Estimated by a model fitted to DFT

Crystal & Symmetry & System & Theory & Remark & Result \\
\hline
Al2O3 & R-3c, no. 167 & aluminum-vacancy-assisted migration of aluminum-site sodium, corundum, 5- charge state & ML-DFT-HSE06 & - & migration barrier 2.46 eV \\
β-Si3N4 & - & indium atom occupying a silicon lattice site complexed with a germanium atom occupying a silicon lattice site & estimated DFT-HSE06 & - & binding energy of the complex for Ge_Si (q = -2) + In_Si (q = -1) → (Ge_Si–In_Si) (q = -3) (> 0 is attractive) -0.72 eV \\
rhombohedral LaAlO3 & - & nickel interstitial complexed with a tungsten atom occupying a lanthanum lattice site & surrogate DFT-HSE06 & - & binding energy of the complex for W_La (q = +1) + Ni_i (q = +1) → (W_La–Ni_i) (q = +2) (> 0 is attractive) 0.79 eV \\
cubic Sc2O3 & - & nitrogen atom occupying an oxygen lattice site complexed with a beryllium atom occupying a scandium lattice site & ML-predicted DFT-HSE06 & shallow levels aren't counted & (+2/+1) thermodynamic transition level above the valence band edge 2.31 eV \\
HfO2 & Pca21 & Ti migration by the interstitial mechanism, polar orthorhombic, charge 0 & ML-estimated DFT-r2SCAN & - & migration barrier 2.16 eV \\
ZnTe & F-43m & Ta migration by the interstitial mechanism, zinc-blende, charge +3 & estimated DFT-r2SCAN & - & migration barrier 1.45 eV \\
ordered Hf0.5Zr0.5O2 & Pc, no. 7 & cadmium atom occupying a zirconium lattice site complexed with a calcium atom occupying a zirconium lattice site, ordered alloy & ML-DFT-HSE06 & shallow levels aren't counted & (−1/−2) thermodynamic transition level above the valence band edge 1.29 eV \\
zincite (ZnO) & - & chromium interstitial complexed with a strontium atom occupying a zinc lattice site & ML-DFT-HSE06 & - & binding energy of the complex for n-type limit, E_F = E_c (> 0 is attractive) 0.07 eV \\
zinc-blende ZnS & F-43m, no. 216 & lithium interstitial complexed with a fluorine interstitial & ML-predicted DFT-HSE06 & - & binding energy of the complex for F_i (q = 0) + Li_i (q = +1) → (F_i–Li_i) (q = +1) (> 0 is attractive) 0.33 eV \\
3C-SiC & - & oxygen atom occupying a carbon lattice site complexed with a chromium atom occupying a silicon lattice site & ML-estimated DFT-HSE06 & - & binding energy of the complex for Cr_Si (q = 0) + O_C (q = 0) → (Cr_Si–O_C) (q = 0) (> 0 is attractive) 1.36 eV \\
zinc-blende CdTe & F-43m, no. 216 & chlorine atom occupying a tellurium lattice site complexed with an aluminum atom occupying a cadmium lattice site & ML-predicted DFT-HSE06 & - & binding energy of the complex for Al_Cd (q = +1) + Cl_Te (q = +1) → (Al_Cd–Cl_Te) (q = +2) (> 0 is attractive) -0.28 eV \\
w-AlN & - & antimony atom occupying an aluminum lattice site complexed with an oxygen atom occupying a nitrogen lattice site & surrogate DFT-HSE06 & - & binding energy of the complex for O_N (q = -1) + Sb_Al (q = 0) → (O_N–Sb_Al) (q = -1) (> 0 is attractive) 2.58 eV \\
In2O3 & Ia-3, no. 206 & migration of the tin interstitial, bixbyite, 2+ charge state & ML-predicted DFT-HSE06 & - & migration barrier 1.33 eV \\
alpha-quartz SiO2 & P3221, no. 154 & vacant silicon site complexed with a phosphorus atom occupying an oxygen lattice site & ML-estimated DFT-HSE06 & - & binding energy of the complex for P_O (q = -1) + Vac_Si (q = 0) → (P_O–Vac_Si) (q = -1) (> 0 is attractive) 7.56 eV \\
zinc-blende GaP & - & vacant gallium site complexed with a strontium atom occupying a gallium lattice site & ML-estimated DFT-HSE06 & - & binding energy of the complex for Sr_Ga (q = -1) + Vac_Ga (q = -1) → (Sr_Ga–Vac_Ga) (q = -2) (> 0 is attractive) 0.73 eV \\
InGaZnO4 & P2/m & Ge on In's site next to W on In's site, an ordered alloy & ML-predicted DFT-HSE06 & shallow levels aren't counted & (+3/+2) thermodynamic transition level above the valence band edge 2.41 eV \\
zinc-blende BAs & - & chromium interstitial complexed with a manganese atom occupying a boron lattice site & ML-DFT-HSE06 & - & binding energy of the complex for Mn_B (q = 0) + Cr_i (q = 0) → (Mn_B–Cr_i) (q = 0) (> 0 is attractive) 0.63 eV \\
cubic GaSb & - & tungsten atom occupying a gallium lattice site complexed with a tellurium atom occupying an antimony lattice site & ML-estimated DFT-HSE06 & shallow levels aren't counted & (+2/+1) thermodynamic transition level above the valence band edge 0.23 eV \\
monoclinic ZrO2 & - & iron atom occupying a zirconium lattice site complexed with a carbon atom occupying a zirconium lattice site & estimated DFT-HSE06 & - & binding energy of the complex for C_Zr (q = +3) + Fe_Zr (q = +1) → (C_Zr–Fe_Zr) (q = +4) (> 0 is attractive) 0.02 eV \\
wurtzite GaN & P63mc, no. 186 & chlorine atom occupying a nitrogen lattice site complexed with a silver atom occupying a gallium lattice site & ML-predicted DFT-HSE06 & - & binding energy of the complex for Ag_Ga (q = -1) + Cl_N (q = +2) → (Ag_Ga–Cl_N) (q = +1) (> 0 is attractive) 1.72 eV \\
zinc-blende InP & - & zirconium atom occupying an indium lattice site complexed with a scandium atom occupying an indium lattice site & ML-estimated DFT-HSE06 & - & binding energy of the complex for n-type limit, E_F = E_c (> 0 is attractive) 0 eV \\
wurtzite BeO & - & silicon atom occupying an oxygen lattice site complexed with a carbon atom occupying a beryllium lattice site & ML-DFT-HSE06 & - & binding energy of the complex for p-type limit, E_F = E_v (> 0 is attractive) -2.84 eV \\
tungstenite (WS2) & P63/mmc, no. 194 & beryllium interstitial complexed with a vacant sulfur site & surrogate DFT-HSE06 & - & binding energy of the complex for E_F = E_v + E_g/2 (> 0 is attractive) 1.83 eV \\
zinc-blende Si0.5Ge0.5 & - & copper interstitial complexed with a platinum atom occupying a silicon lattice site, ordered alloy & ML-predicted DFT-HSE06 & - & binding energy of the complex for Pt_Si (q = 0) + Cu_i (q = +1) → (Pt_Si–Cu_i) (q = +1) (> 0 is attractive) 0.45 eV \\
Ir & Fm-3m, no. 225 & iridium-vacancy-assisted migration of iridium-site sulfur, fcc & ML-DFT-r2SCAN & - & migration barrier 1.72 eV \\
Rh & Fm-3m, no. 225 & migration of the fluorine interstitial, fcc & ML-predicted DFT-r2SCAN & - & migration barrier 0.64 eV \\
BN & F-43m, no. 216 & indium atom occupying a boron lattice site complexed with a gallium atom occupying a nitrogen lattice site & ML-DFT-HSE06 & shallow levels aren't counted & (+2/+1) thermodynamic transition level above the valence band edge 1.22 eV \\
bixbyite Y2O3 & - & phosphorus atom occupying an yttrium lattice site complexed with a carbon atom occupying an oxygen lattice site & surrogate DFT-HSE06 & shallow levels aren't counted & (+8/+6) thermodynamic transition level above the valence band edge 1.4 eV \\
diamond (C) & - & fluorine interstitial complexed with a fluorine interstitial & ML-estimated DFT-HSE06 & - & binding energy of the complex for F_i (q = -1) + F_i (q = -1) + h⁺ → (F_i–F_i) (q = -1) (> 0 is attractive) 0.4 eV \\
ZnSe & F-43m, no. 216 & zinc-vacancy-assisted migration of zinc-site indium, zinc-blende, 1- charge state & ML-DFT-r2SCAN & - & migration barrier 1.58 eV \\
beta-Ga2O3 & C2/m, no. 12 & oxygen self-interstitial complexed with a vacant gallium site & ML-estimated DFT-HSE06 & - & binding energy of the complex for Vac_Ga (q = -1) + O_i (q = +1) → (Vac_Ga–O_i) (q = 0) (> 0 is attractive) 2.28 eV \\
Al & Fm-3m, no. 225 & aluminum-vacancy-assisted migration of aluminum-site antimony, fcc & surrogate DFT-r2SCAN & - & migration barrier 0.88 eV \\